SmSbTe₃ (space group R3m, #160), samarium–antimony anti-site defect pair, charge: 0; ML-r2SCAN+rVV10; energy to exchange two nearby atoms: -0.06 eV
Na₂Li₄Ta₃Nb₃O₁₈ (space group P3m1, #156), interstitial O; ML-r2SCAN with HSE06 band edges (remark: further charges may be stable); transition level above valence band (0/-1): 2.44 eV
Ca (space group Im3̄m, #229), dilute-limit Pt incorporation; ML-r²SCAN; heat of solution from its element: -1.45 eV
Y (0001) bonded to YF₃ (001) (β-YF3 type); ML-r2SCAN+rVV10 with HSE06 band edges; electron barrier: 2.62 eV
GaAsO₄ (space group P2₁/c, #14); ML-r²SCAN (remark: without LO-TO splitting); highest zone-center phonon: 892 cm⁻¹
a-SiO₂-La₂O₃-SrO (molar ratio 63.4:22:14.6); ML-r²SCAN (remark: a learned potential made the glass); static dielectric constant: 12.3
MgGeN₂ (010) covered by TiO₂ (110) [P4₂/mnm]; ML-r2SCAN+rVV10 with HSE06 band edges; valence offset (film less substrate): -0.88 eV
RuN (space group F-43m), (111) surface; ML-r²SCAN; adsorption energy of COOH by r2SCAN: -1.48 eV